a-SiBON (25.7 at.% Si, 11 at.% B, 53.8 at.% O and 9.5 at.% N) by ML-r2SCAN with HSE06's shift (remark: a learned potential made the glass; this method failed a lab check) -> estimated band gap energy by the Tauc method 6.04 eV
a-Te-Sb-As (35 at.% Sb and 16 at.% As, balance Te) by ML-r2SCAN with HSE06's shift (remark: a learned potential made the glass; this method failed a lab check) -> estimated band gap energy by the Tauc method 0.59 eV
a-SiLaAlON (19.9 at.% Si, 10.3 at.% La, 8 at.% Al, 50.6 at.% O and 11.1 at.% N) by ML-r2SCAN with HSE06's shift (remark: a learned potential made the glass; this method failed a lab check) -> estimated band gap energy by the Tauc method 5.23 eV
amorphous niobium hafnium oxide (Hf/(Nb+Hf) = 0.5) by ML-r2SCAN with HSE06's shift (remark: a learned potential made the glass; this method failed a lab check) -> estimated band gap energy by the Tauc method 4.29 eV
a-SiBLaON (19.5 at.% Si, 10.4 at.% B, 10 at.% La, 41.5 at.% O and 18.7 at.% N) by ML-r2SCAN with HSE06's shift (remark: a learned potential made the glass; this method failed a lab check) -> estimated band gap energy by the Tauc method 4.92 eV
a-AlLaSiCaON (17.5 at.% Al, 11.8 at.% La, 9 at.% Si, 2.4 at.% Ca, 49.2 at.% O and 10.1 at.% N) by ML-r2SCAN with HSE06's shift (remark: a learned potential made the glass; this method failed a lab check) -> estimated band gap energy by the Tauc method 4.82 eV
a-KSrCaON (49.3 at.% K, 11.2 at.% Sr, 5.3 at.% Ca, 20.5 at.% O and 13.7 at.% N) by ML-r2SCAN with HSE06's shift (remark: a learned potential made the glass; this method failed a lab check) -> estimated band gap energy by the Tauc method 2.17 eV
amorphous Ta53Co47 oxide by ML-r2SCAN with HSE06's shift (remark: a learned potential made the glass; this method failed a lab check) -> estimated band gap energy by the Tauc method 4.30 eV
a-ZrLaHfSiON (11.8 at.% Zr, 10 at.% La, 9.2 at.% Hf, 5.9 at.% Si, 51 at.% O and 12 at.% N) by ML-r2SCAN with HSE06's shift (remark: a learned potential made the glass; this method failed a lab check) -> estimated band gap energy by the Tauc method 3.96 eV
a-AlBaBON (36.2 at.% Al, 9.4 at.% Ba, 1.4 at.% B, 27 at.% O and 25.9 at.% N) by ML-r2SCAN with HSE06's shift (remark: a learned potential made the glass; this method failed a lab check) -> estimated band gap energy by the Tauc method 3.80 eV
amorphous tellurium bismuth hafnium boron oxide (Bi/(Te+Bi+Hf+B) = 0.26, Hf/(Te+Bi+Hf+B) = 0.07, B/(Te+Bi+Hf+B) = 0.05) by ML-r2SCAN with HSE06's shift (remark: a learned potential made the glass; this method failed a lab check) -> estimated band gap energy by the Tauc method 3.63 eV
amorphous tin indium barium oxide (In/(Sn+In+Ba) = 0.22, Ba/(Sn+In+Ba) = 0.1) by ML-r2SCAN with HSE06's shift (remark: a learned potential made the glass; this method failed a lab check) -> estimated band gap energy by the Tauc method 2.36 eV
a-GeSe9 by ML-r2SCAN with HSE06's shift (remark: a learned potential made the glass; this method failed a lab check) -> estimated band gap energy by the Tauc method 1.58 eV
a-Se-P-Te-Ge (12 at.% P, 11 at.% Te and 8 at.% Ge, balance Se) by ML-r2SCAN with HSE06's shift (remark: a learned potential made the glass; this method failed a lab check) -> estimated band gap energy by the Tauc method 1.32 eV
amorphous silicon phosphorus yttrium boron oxide (P/(Si+P+Y+B) = 0.14, Y/(Si+P+Y+B) = 0.07, B/(Si+P+Y+B) = 0.05) by ML-r2SCAN with HSE06's shift (remark: a learned potential made the glass; this method failed a lab check) -> estimated band gap energy by the Tauc method 7.10 eV
a-Se-S-Sb-Te (26 at.% S, 7 at.% Sb and 5 at.% Te, balance Se) by ML-r2SCAN with HSE06's shift (remark: a learned potential made the glass; this method failed a lab check) -> estimated band gap energy by the Tauc method 1.38 eV